TlNiYF6 (Imma) by ML-r²SCAN → energy offset between the first and second valence bands 0.064 eV
SrCaBiH (P3m1) by ML-r2SCAN+rVV10 → energy offset between the first and second valence bands 0.010 eV
Na5InCl8 (P2/c) by ML-r2SCAN+rVV10 → energy offset between the first and second valence bands 0.002 eV
PrSc3(FeO3)4 (C2/c) by ML-r²SCAN → energy offset between the first and second valence bands 0.008 eV
C13H21BrN2O (P-1) by ML-r2SCAN+rVV10 → energy offset between the first and second valence bands 0.021 eV
Rb2ZnZr2O6 (C2221) by ML-r²SCAN → energy offset between the first and second valence bands 0.009 eV
Cs2K3AuP2 (R-3m) by ML-r2SCAN+rVV10 → energy offset between the first and second valence bands 0.017 eV
CPSe (Pbca) by ML-r²SCAN → energy offset between the first and second valence bands 0.001 eV
PuTeI (F-43m) by ML-r²SCAN → energy offset between the first and second valence bands 0.011 eV
Cs3PdSe2 (R-3c) by ML-r2SCAN+rVV10 → energy offset between the first and second valence bands 0.014 eV
Ca16Bi3As5P12 (Cmc21) by ML-r2SCAN+rVV10 → energy offset between the first and second valence bands 0.003 eV
CsNaSn2Sb2 (P3m1) by ML-r2SCAN+rVV10 → energy offset between the first and second valence bands 0.623 eV
Ba8N5Cl (I-4) by ML-r2SCAN+rVV10 → energy offset between the first and second valence bands 0.004 eV
RbSrZnCl5 (C2/c) by ML-r2SCAN+rVV10 → energy offset between the first and second valence bands 0.003 eV
Ca3Ac6Tb2H30 (P21/c) by ML-r²SCAN → energy offset between the first and second valence bands 0.049 eV
ScOF (Pmmn) by ML-r2SCAN+rVV10 → energy offset between the first and second valence bands 0.273 eV
Tl2Hg3F8 (C2/m) by ML-r²SCAN → energy offset between the first and second valence bands 0.221 eV
Ca3CeBeSbN3 (C2/c) by ML-r²SCAN → energy offset between the first and second valence bands 0.032 eV
Sr2Sn (Pnma) by ML-r²SCAN → energy offset between the first and second valence bands 0.036 eV
MgCl2F8 (C2/m) by ML-r2SCAN+rVV10 → energy offset between the first and second valence bands 0.041 eV
Tl2MoO4(TeO3)2 (P21/c) by ML-r2SCAN+rVV10 → energy offset between the first and second valence bands 0.002 eV
K4Y3InO8 (P3) by ML-r²SCAN → energy offset between the first and second valence bands 0.003 eV
dysprosium(III) selenide (Dy2Se3) (Pnma) by ML-r²SCAN → energy offset between the first and second valence bands 0.191 eV
Ca4AlZnP4 (Cmc21) by ML-r²SCAN → energy offset between the first and second valence bands 0.425 eV